ML estimates for possibly hypothetical materials (not simulated directly)

* ordered Cd0.5Zn0.5SiP2 (I-4), Li atom occupying a Zn lattice site (LiZn), at the defect's most favorable μ limit: ML-r2SCAN with HSE06 band edges (remark: further charges may be stable) E_form at the VBM (q = +1) 1.62 eV
* BrF3SbTl (P-1), F vacancy defect (VF), at the defect's most favorable μ limit: ML-r2SCAN with HSE06 band edges (remark: further charges may be stable) E_form at the VBM (q = +1) -1.40 eV
* Ag2GeS4Sr (P1), S-on-Sr antisite (SSr), at the defect's most favorable μ limit: ML-r2SCAN+rVV10 with HSE06 band edges (remark: further charges may be stable) E_form at the VBM (q = +1) 1.98 eV
* O48PoTe15 (R-3), I atom occupying a Te lattice site (ITe), at the defect's most favorable μ limit: ML-r2SCAN with HSE06 band edges (remark: further charges may be stable) E_form at the VBM (q = +1) -0.11 eV
* IrSb2 (P21/c), C on Sb's site, in the growth that favours it most: ML-r2SCAN with HSE06 band edges (remark: further charges may be stable) E_form at the VBM (q = +1) 4.13 eV
* BaO12S4Sc2 (P-1), N atom occupying an O lattice site (NO), at the defect's most favorable μ limit: ML-r2SCAN with HSE06 band edges (remark: further charges may be stable) E_form at the VBM (q = +1) 2.06 eV
* Y2O3 (C2/m), N on O's site, in the growth that favours it most: ML-r2SCAN with HSE06 band edges (remark: further charges may be stable) E_form at the VBM (q = +1) 0.30 eV
* zinc hexathiohypodiphosphate (C2/m), F atom occupying a S lattice site (FS), at the defect's most favorable μ limit: ML-r2SCAN+rVV10 with HSE06 band edges (remark: further charges may be stable) E_form at the VBM (q = +1) -0.25 eV
* KSe2Y (P212121), K self-interstitial (K_i), at the defect's most favorable μ limit: ML-r2SCAN with HSE06 band edges (remark: further charges may be stable) E_form at the VBM (q = +1) -0.43 eV
* CaIn2P2 (R-3m), Br atom occupying a P lattice site (BrP), at the defect's most favorable μ limit: ML-r2SCAN with HSE06 band edges (remark: further charges may be stable) E_form at the VBM (q = +1) 1.46 eV
* AsFO3Sn (P21/c), O-on-F antisite (OF), at the defect's most favorable μ limit: ML-r2SCAN+rVV10 with HSE06 band edges (remark: further charges may be stable) E_form at the VBM (q = +1) 0.46 eV
* lanthanum sulfofluoride (P63/mmc), La vacancy defect (VLa), at the defect's most favorable μ limit: ML-r2SCAN with HSE06 band edges (remark: further charges may be stable) E_form at the VBM (q = +1) 3.47 eV
* antimony(III) selenide (C2/m), F atom occupying a Se lattice site (FSe), at the defect's most favorable μ limit: ML-r2SCAN+rVV10 with HSE06 band edges (remark: further charges may be stable) E_form at the VBM (q = +1) 0.12 eV
* Ca3CdIn2S7 (I-42m), Ca vacancy defect (VCa), at the defect's most favorable μ limit: ML-r2SCAN with HSE06 band edges (remark: further charges may be stable) E_form at the VBM (q = +1) 1.53 eV
* ordered Ge0.4375Si0.5625 (Pm), H interstitial (H_i), at the defect's most favorable μ limit: ML-r2SCAN with HSE06 band edges (remark: further charges may be stable) E_form at the VBM (q = +1) 1.78 eV
* CaB4S7 (Pmn21), interstitial H, in the growth that favours it most: ML-r2SCAN with HSE06 band edges (remark: further charges may be stable) E_form at the VBM (q = +1) 0.05 eV
* CaMg3(CO3)4 (R32), Cl on O's site, in the growth that favours it most: ML-r2SCAN with HSE06 band edges (remark: further charges may be stable) E_form at the VBM (q = +1) -0.16 eV
* AgCu2TaS4 (I-42m), interstitial H, in the growth that favours it most: ML-r2SCAN+rVV10 with HSE06 band edges (remark: further charges may be stable) E_form at the VBM (q = +1) 0.78 eV
* CuScSe4Zr (Imma), H interstitial (H_i), at the defect's most favorable μ limit: ML-r2SCAN+rVV10 with HSE06 band edges (remark: further charges may be stable) E_form at the VBM (q = +1) 1.02 eV
* sodium bismuth disulfide (R-3m), Sn atom occupying a Bi lattice site (SnBi), at the defect's most favorable μ limit: ML-r2SCAN+rVV10 with HSE06 band edges (remark: further charges may be stable) E_form at the VBM (q = +1) -0.86 eV
* Bi2O5Se (Aem2), H interstitial (H_i), at the defect's most favorable μ limit: ML-r2SCAN+rVV10 with HSE06 band edges (remark: further charges may be stable) E_form at the VBM (q = +1) -1.63 eV
* KNaTe (Pnma), Sb atom occupying a Te lattice site (SbTe), at the defect's most favorable μ limit: ML-r2SCAN+rVV10 with HSE06 band edges (remark: further charges may be stable) E_form at the VBM (q = +1) 0.29 eV
* gallium mononitride (F-43m), La atom occupying a N lattice site (LaN), at the defect's most favorable μ limit: ML-r2SCAN with HSE06 band edges (remark: further charges may be stable) E_form at the VBM (q = +1) 5.88 eV
* InSb (P63mc), Mg on In's site, in the growth that favours it most: ML-r2SCAN+rVV10 with HSE06 band edges (remark: further charges may be stable) E_form at the VBM (q = +1) 1.47 eV